1. Na₂Se [Fm3̄m, cubic]: ML-r2SCAN+rVV10 shifted to the HSE06 gap photovoltaic efficiency limit of a 0.5 μm film from direct optical transitions 3.7 %
2. SrAsS₃ [P1, triclinic]: ML-r2SCAN+rVV10 shifted to the HSE06 gap photovoltaic efficiency limit of a 0.5 μm film from direct optical transitions 8.1 %
3. AsOCl₃ [Pnma, orthorhombic]: ML-r2SCAN+rVV10 shifted to the HSE06 gap photovoltaic efficiency limit of a 0.5 μm film from direct optical transitions 0.0 %
4. Tb3CuSiTe7 [P63]: ML-r2SCAN shifted to the HSE06 gap photovoltaic efficiency limit of a 0.5 μm film from direct optical transitions 20.6 %
5. Ca₂SiSe₄ [Pmmm, orthorhombic]: ML-r2SCAN+rVV10 shifted to the HSE06 gap photovoltaic efficiency limit of a 0.5 μm film from direct optical transitions 0.8 %
6. CaICl [Pnma, orthorhombic]: ML-r2SCAN+rVV10 shifted to the HSE06 gap photovoltaic efficiency limit of a 0.5 μm film from direct optical transitions 0.1 %
7. KSn₂(PO₄)₃ [R3̄c, rhombohedral]: ML-r2SCAN shifted to the HSE06 gap photovoltaic efficiency limit of a 0.5 μm film from direct optical transitions 0.0 %
8. Na₃Li₂PbBr₇ [Fddd, orthorhombic]: ML-r2SCAN+rVV10 shifted to the HSE06 gap photovoltaic efficiency limit of a 0.5 μm film from direct optical transitions 0.0 %
9. C12H12Br2CuS4O10 [P-1]: ML-r2SCAN+rVV10 shifted to the HSE06 gap photovoltaic efficiency limit of a 0.5 μm film from direct optical transitions 3.5 %
10. NaMgInCl6 [P312]: ML-r2SCAN+rVV10 shifted to the HSE06 gap photovoltaic efficiency limit of a 0.5 μm film from direct optical transitions 0.0 %
11. CsYbO₂ [I4₁/amd, tetragonal]: ML-r2SCAN shifted to the HSE06 gap photovoltaic efficiency limit of a 0.5 μm film from direct optical transitions 0.0 %
12. C6H12CaCoO12 [C2/c]: ML-r2SCAN+U+rVV10 shifted to the HSE06 gap photovoltaic efficiency limit of a 0.5 μm film from direct optical transitions 0.0 %
13. Mg₂Nb₂TeO₈ [C2/c, monoclinic]: ML-r2SCAN+U shifted to the HSE06 gap photovoltaic efficiency limit of a 0.5 μm film from direct optical transitions 5.9 %
14. CsNiPO₄ [I4/mcm, tetragonal]: ML-r2SCAN+rVV10 shifted to the HSE06 gap photovoltaic efficiency limit of a 0.5 μm film from direct optical transitions 0.0 %
15. Na3MnO2 [P41212]: ML-r2SCAN shifted to the HSE06 gap photovoltaic efficiency limit of a 0.5 μm film from direct optical transitions 12.5 %
16. La₂YGa₃O₉ [P2₁, monoclinic]: ML-r2SCAN shifted to the HSE06 gap photovoltaic efficiency limit of a 0.5 μm film from direct optical transitions 0.0 %
17. Sr₅Ta₄O₁₅ [P3̄c1, trigonal]: ML-r2SCAN shifted to the HSE06 gap photovoltaic efficiency limit of a 0.5 μm film from direct optical transitions 0.0 %
18. LuGeTe3 [P-31m]: ML-r2SCAN+rVV10 shifted to the HSE06 gap photovoltaic efficiency limit of a 0.5 μm film from direct optical transitions 18.8 %
19. Bi₂SnMnS₄Br₂ [C2/m, monoclinic]: ML-r2SCAN shifted to the HSE06 gap photovoltaic efficiency limit of a 0.5 μm film from direct optical transitions 19.3 %
20. CaSr₃MoO₆ [C2/c, monoclinic]: ML-r2SCAN+U shifted to the HSE06 gap photovoltaic efficiency limit of a 0.5 μm film from direct optical transitions 13.1 %
21. RbCu5S3 [Pmma]: ML-r2SCAN+rVV10 shifted to the HSE06 gap photovoltaic efficiency limit of a 0.5 μm film from direct optical transitions 24.2 %
22. Ba₂BPO₆ [Fm3̄m, cubic]: ML-r2SCAN shifted to the HSE06 gap photovoltaic efficiency limit of a 0.5 μm film from direct optical transitions 0.0 %
23. Zn2HfF8 [P-4m2]: ML-r2SCAN shifted to the HSE06 gap photovoltaic efficiency limit of a 0.5 μm film from direct optical transitions 0.0 %
24. Fe2HfO5 [C2/c]: ML-r2SCAN shifted to the HSE06 gap photovoltaic efficiency limit of a 0.5 μm film from direct optical transitions 0.5 %
25. PbAg₄F₆ [P1, triclinic]: ML-r2SCAN shifted to the HSE06 gap photovoltaic efficiency limit of a 0.5 μm film from direct optical transitions 1.4 %
26. TlSbAs₄H₂O₁₂ [C2/c, monoclinic]: ML-r2SCAN shifted to the HSE06 gap photovoltaic efficiency limit of a 0.5 μm film from direct optical transitions 0.0 %
27. SrBiS₃ [P2₁2₁2₁, orthorhombic]: ML-r2SCAN+rVV10 shifted to the HSE06 gap photovoltaic efficiency limit of a 0.5 μm film from direct optical transitions 19.3 %
28. ScSi2O6 [P3]: ML-r2SCAN shifted to the HSE06 gap photovoltaic efficiency limit of a 0.5 μm film from direct optical transitions 0.2 %
29. BaSrAsH [P63mc]: ML-r2SCAN+rVV10 shifted to the HSE06 gap photovoltaic efficiency limit of a 0.5 μm film from direct optical transitions 15.8 %
30. SrCa₇Nb₄In₄O₂₄ [Cc, monoclinic]: ML-r2SCAN shifted to the HSE06 gap photovoltaic efficiency limit of a 0.5 μm film from direct optical transitions 0.0 %
31. C30H24Cl2TlSc4O2 [P-1]: ML-r2SCAN+rVV10 shifted to the HSE06 gap photovoltaic efficiency limit of a 0.5 μm film from direct optical transitions 11.2 %
32. CsTa(VO4)2 [P-1]: ML-r2SCAN shifted to the HSE06 gap photovoltaic efficiency limit of a 0.5 μm film from direct optical transitions 0.0 %